According to ML-r²SCAN, melt-quenched amorphous Si$_{0.64}$Ca$_{0.36}$O$_{1.64}$ (remark: a learned potential made the glass) has a static relative permittivity of 7.19.
According to ML-r²SCAN, the (100) MoPt$_{3}$P$_{5}$ surface (No. 14) has an electron work function of 5.16 eV.